ML estimates for materials that may not exist (not simulated directly).

Compound & Symmetry & System & Method & Result \\
\hline
SnS2 (0001) (P-3m1)/Cu2CdSnTe4 (001) (I-42m) heterojunction & - & - & ML-r2SCAN+rVV10 with HSE06 band edges & VBO (SnS2 relative to Cu2CdSnTe4) -1.9 eV \\
YPdRuO5 & P2/m & neutral O vacancy, O-rich & ML-DFT-r2SCAN & E_f 2.6 eV \\
GaNi7 & #229 & - & ML-r2SCAN, quasi-harmonic to first order & direction-averaged linear expansion coefficient αL(300 K) computed with the r2SCAN functional 12 10⁻⁶/K \\
ZrZn4Mo9Au2 & #82 & - & ML-DFT-r2SCAN & E_form 0.0 eV/atom \\